Estimates from a network trained on simulations for known or invented materials (not simulated directly):

barium scandium magnesium antimonide (Ba$_2$ScMg$_2$Sb$_4$) (space group C2/m, No. 12) was studied in ML-r2SCAN+rVV10, where its bulk modulus equals 41 GPa.

Within ML-r2SCAN+D4, K$_2$Pu$_2$Bi$_9$Sb$_{15}$O$_{43}$ (space group I-4, No. 82) (remark: without LO-TO splitting) is found to have a highest zone-center phonon of 713 cm-1.